Surrogate-model predictions

crystal; symmetry; case; method; remark; result
2H-MoS2; P63/mmc; substitutional zirconium on the molybdenum sublattice paired with a C_i interstitial; ML-predicted HSE06; -; binding energy (positive if they attract) (Zr_Mo(-2) + C_i(+1) → Zr_Mo–C_i(-1)) 1.25 eV
α-Al2O3; -; single Fe atom replacing Al with the Ca_Al substitutional defect as its nearest neighbour; surrogate HSE06; -; binding energy with the Fermi level at the conduction band's bottom -0.65 eV
SiGe, ordered as zinc blende (the real alloy is random); -; C_Si substitution paired with Nb at a Si site; ML-estimated HSE06; -; binding energy of the neutral pair 0.18 eV
wurtzite AlN; P63mc; Be_Al-C_i pair; ML-predicted HSE06; -; neutral-state association energy 3.34 eV
bixbyite In2O3; -; P substituting for In in the first coordination shell of a single Zr atom replacing In; ML-predicted HSE06; shallow levels aren't counted; +3/+1 thermodynamic level (from VBM) 2.24 eV
ZrO2; -; +1 state of Co interstitial, monoclinic; ML-predicted r2SCAN; -; energy barrier for diffusion (excluding formation) 2.81 eV
HfO2; Pca21; +6 state of Se interstitial, polar orthorhombic; ML-r2SCAN; -; kinetic barrier to long-range diffusion 2.39 eV
Si2N2O; Cmc21; interstitial Mn atom [+3], orthorhombic; ML-predicted HSE06; -; activation energy for migration 0.57 eV
3C-SiC; -; first-neighbour pair formed by Sb at a site normally held by C and Al at a site normally held by Si; ML-estimated HSE06; shallow levels aren't counted; +1/0 thermodynamic level (from VBM) 0.26 eV
diamond cubic Si; Fd-3m; interstitial Ni next to interstitial vanadium (V, which isn't a vacancy); ML-predicted hybrid DFT (HSE06); shallow levels aren't counted; ε(+/0) − Ev 0.89 eV
h-BN; -; N on B's site next to interstitial F; ML-estimated HSE06; -; binding energy for N_B(+1) + F_i(-1) → N_B–F_i(0) 2.94 eV
HfZrO4; Pc; substitutional titanium on the hafnium sublattice beside rhenium in place of one hafnium atom, an ordered alloy; surrogate HSE06; -; complex binding energy, Re_Hf(+1) + Ti_Hf(-1) → Re_Hf–Ti_Hf(0) 0.23 eV
alpha-quartz GeO2; P3121; In on Ge's site next to Zr on Ge's site; ML-HSE06; -; charge-neutral pair binding energy 0.31 eV
HfSiO4; I41/amd; Ta on interstitial sites carrying total charge +1, zircon-type; ML-r2SCAN; -; migration enthalpy 0.7 eV
β-Ga2O3; -; complex of an In atom occupying a Ga site and Si substituting for O; estimated HSE06; shallow levels aren't counted; +4/+2 level relative to the VBM 2.12 eV
CuAu-I ordered InGaAs2; P-4m2; substitutional C on the As site in the first coordination shell of a single Ca atom replacing Ga, an ordered alloy; ML-HSE06; -; binding energy (positive if they attract) (C_As(-1) + Ca_Ga(-1) → C_As–Ca_Ga(-2)) -0.04 eV
La2O3; -; Br_O-V_O pair in charge state +3, hexagonal; ML-estimated r2SCAN; -; hopping barrier for long-range diffusion 1.69 eV
β-Si3N4; -; Ag on Si's site next to B on Si's site; ML-estimated HSE06; -; energy gain upon Ag_Si(+1) + B_Si(0) → Ag_Si–B_Si(+1) 0.89 eV
diamond-cubic Ge; Fd-3m; P at a site normally held by Ge paired with a single Cr interstitial at nearest-neighbour distance; ML-estimated HSE06; -; binding energy with pair and constituents neutral 0.27 eV
wurtzite GaN; P63mc; Cd on the Ga site paired with Si substituting for N; ML-predicted HSE06; -; binding energy (positive if they attract) (Cd_Ga(-1) + Si_N(0) → Cd_Ga–Si_N(-1)) 0.41 eV
tungstenite (WS2); P63/mmc; nearest-neighbour configuration of the O-on-S substitution and P at a site normally held by S; ML-estimated HSE06; -; binding energy of the pair in charge state 0 -0.02 eV
MgO; -; interstitial Sc atoms in the +1 charge state, rock-salt; ML-estimated r2SCAN; -; energy barrier for diffusion (excluding formation) 1.09 eV
zinc-blende AlAs; -; Cd_Al-Sn_Al complex; estimated HSE06; -; defect-pair binding energy for Cd_Al(-1) + Sn_Al(+1) → Cd_Al–Sn_Al(0) 0.31 eV
cubic GaAs; -; silver replacing a gallium atom paired with a lithium interstitial; ML-HSE06; -; binding energy of the 0 complex 0.53 eV